At the ML-r²SCAN+U level, trigonal Cs2NaSc3NiS4O4 (P3, trigonal) shows a hole mass of 2.07 m_e.
At the ML-r2SCAN meta-GGA level, triclinic SrCaGaBiO6 (P-1, triclinic) shows a hole mass of 2.78 m_e.
At the ML-r²SCAN+rVV10 level, tetragonal Co3MnSe4 (I-42m, tetragonal) shows a hole mass of 1.60 m_e.
At the ML-r²SCAN+rVV10 level, Ca2P2O7 (C2/c) shows a hole mass of 5.5 m_e.
At the ML-r2SCAN meta-GGA level, trigonal YCuSe2 (P3m1, trigonal) shows a hole mass of 0.63 m_e.
At the ML-r2SCAN meta-GGA level, rhombohedral Sr3Zr2Nb2O12 (R-3m, rhombohedral) shows a hole mass of 2.45 m_e.
At the ML-r²SCAN+rVV10 level, triclinic CuC5TeH5Br3 (P-1, triclinic) shows a hole mass of 5.3 m_e.
At the ML-r²SCAN+rVV10 level, monoclinic C8H13NO6 (P21, monoclinic) shows a hole mass of 10.7 m_e.
At the ML-r²SCAN+rVV10 level, orthorhombic Rb8La2Sc5CrSe12S4 (Imm2, orthorhombic) shows a hole mass of 2.25 m_e.
At the ML-r2SCAN meta-GGA level, monoclinic Y6Zn3O8F8 (C2, monoclinic) shows a hole mass of 2.39 m_e.
At the ML-r2SCAN meta-GGA level, TlRbF2 (R-3m) shows a hole mass of 2.42 m_e.
According to ML-r²SCAN+rVV10, rhombohedral NaTlI2 (R-3m, rhombohedral) has a hole mass of 0.83 m_e.
At the ML-r²SCAN+rVV10 level, Fr5NpTcBr5Cl7 (C2) shows a hole mass of 22.0 m_e.
At the ML-r2SCAN meta-GGA level, trigonal Cs3BiPd2O8 (P-3m1, trigonal) shows a hole mass of 9.3 m_e.
According to ML-r²SCAN+rVV10, V10Te16Pt15S24 (Fmm2) has a hole mass of 1.66 m_e.
At the ML-r²SCAN+rVV10 level, orthorhombic CsNdCdTe3 (Cmcm, orthorhombic) shows a hole mass of 0.52 m_e.